Estimated by a model fitted to DFT

We ran estimated r2SCAN+rVV10 on P-31m SrSb2O6(10-12) on Cmc21 Ca3Ti2O7(100) and found that its work of separation is 1.31 J/m². When Pnma Ni2Ge(101) on Im-3m V(111) is calculated with estimated r2SCAN+rVV10, the work of separation is 4.83 J/m². We ran estimated r2SCAN+rVV10 on MoS2(0001) [R3m] with a ZrB2(0001) [P6/mmm] overlayer (remark: this method failed a lab check: work of separation) and found that its work of separation is 2.91 J/m². We ran estimated r2SCAN+rVV10 on In4Sn3O12(001) [P-1] with a KO(111) [Cmce] overlayer and found that its work of separation is 0.96 J/m². When Pb(111) [Fm-3m] with a Cr3C(011) [Pnma] overlayer is calculated with estimated r2SCAN+rVV10, the work of separation is 2.65 J/m². We ran estimated r2SCAN+rVV10 on ScPd3(100) [Pm-3m] with a Pt(110) [Fm-3m] overlayer and found that its work of separation is 4.44 J/m². We ran estimated r2SCAN+rVV10 on ThSe2(100) [Pnma] with a TiTc(100) [Pm-3m] overlayer (remark: this method failed a lab check: work of separation) and found that its work of separation is 2.35 J/m². We ran estimated r2SCAN+rVV10 on ZnWO4(110) [P2/c] with an Ir(100) [Fm-3m] overlayer (remark: this method failed a lab check: work of separation) and found that its work of separation is 1.93 J/m². When LaH2(111) [Fm-3m] with an Y2BiO2(101) [I4/mmm] overlayer is calculated with estimated r2SCAN+rVV10, the work of separation is 1.65 J/m². When CaBr2(010) [Pnnm] with a SrGa4(103) [I4/mmm] overlayer is calculated with estimated r2SCAN+rVV10 (remark: this method failed a lab check: work of separation), the work of separation is 0.39 J/m². When TbZn(100) [Pm-3m] with a V(100) [Im-3m] overlayer is calculated with estimated r2SCAN+rVV10, the work of separation is 3.29 J/m². We ran estimated r2SCAN+rVV10 on SrY2O4(100) [Pnma] with a Sr2NI(0001) [R-3m] overlayer and found that its work of separation is 0.24 J/m². When Ag2GeO3(001) [P212121] with a HfC(100) [Fm-3m] overlayer is calculated with estimated r2SCAN+rVV10 (remark: this method failed a lab check: work of separation), the work of separation is 2.06 J/m². We ran estimated r2SCAN+rVV10 on ScSb(100) [Fm-3m] with a TiSi2(010) [Fddd] overlayer and found that its work of separation is 1.54 J/m². We ran estimated r2SCAN+rVV10 on Co2Al9(001) [P21/c] with a K(100) [Im-3m] overlayer and found that its work of separation is 0.92 J/m². When BaWO4(001) [I41/a] with a Si(110) [Fd-3m] overlayer is calculated with estimated r2SCAN+rVV10, the work of separation is 0.96 J/m². When Ni3Sn4(001) [C2/m] with an YSi2(001) [I41/amd] overlayer is calculated with estimated r2SCAN+rVV10, the work of separation is 2.27 J/m². When Rb2S(111) [Fm-3m] with a LaPt2(111) [Fd-3m] overlayer is calculated with estimated r2SCAN+rVV10 (remark: this method failed a lab check: work of separation), the work of separation is 1.03 J/m². We ran estimated r2SCAN+rVV10 on YI3(0001) [R-3] with an YB2(10-10) [P6/mmm] overlayer (remark: this method failed a lab check: work of separation) and found that its work of separation is 0.62 J/m². We ran estimated r2SCAN+rVV10 on Fd-3m LaNi2(111) on P42/nmc HfO2(100) (remark: this method failed a lab check: work of separation) and found that its work of separation is 1.83 J/m². When Pd(111) [Fm-3m] with a ScSb(100) [Fm-3m] overlayer is calculated with estimated r2SCAN+rVV10, the work of separation is 2.91 J/m². When BaO(100) [Fm-3m] with a TiTe2(0001) [P-3m1] overlayer is calculated with estimated r2SCAN+rVV10 (remark: this method failed a lab check: work of separation), the work of separation is 0.42 J/m². When PtCoO2(01-12) [R-3m] with a Pt2Si(112) [I4/mmm] overlayer is calculated with estimated r2SCAN+rVV10, the work of separation is 2.04 J/m². When RbBr(100) [Fm-3m] with a GeO2(10-11) [P3121] overlayer is calculated with estimated r2SCAN+rVV10, the work of separation is 0.54 J/m².